# A fitted model's guesses

* Ti2AlN contact on AlGaN2(000-1): ML-r2SCAN meta-GGA specific interface energy γi -2.2 J m⁻²
* Fe3Sn contact on InGaP2(001): ML-r2SCAN meta-GGA specific interface energy γi 1.4 J m⁻²
* Ru contact on ZnSe(110): ML-r2SCAN meta-GGA specific interface energy γi 1.9 J m⁻²
* Ag contact on α-Ga2O3(11-20): ML-r2SCAN meta-GGA specific interface energy γi 1.7 J m⁻²
* NiAs contact on AlAs(001): ML-r2SCAN meta-GGA specific interface energy γi 1.0 J m⁻²
* Gd contact on AlN(000-1): ML-r2SCAN meta-GGA specific interface energy γi 0.2 J m⁻²
* TaB contact on GaSb(100): ML-r2SCAN meta-GGA specific interface energy γi 2.0 J m⁻²
* Mn5Ge3 contact on CdSe(0001): ML-r2SCAN meta-GGA specific interface energy γi 1.7 J m⁻²
* Er contact on 3C-SiC(100): ML-r2SCAN meta-GGA specific interface energy γi 0.8 J m⁻²
* MgGa2 on CdTe(001): ML-r2SCAN meta-GGA specific interface energy γi 0.1 J m⁻²
* AuZn contact on H-terminated diamond(100): ML-r2SCAN meta-GGA specific interface energy γi 0.8 J m⁻²
* W2B contact on Ge(110): ML-r2SCAN meta-GGA specific interface energy γi 1.9 J m⁻²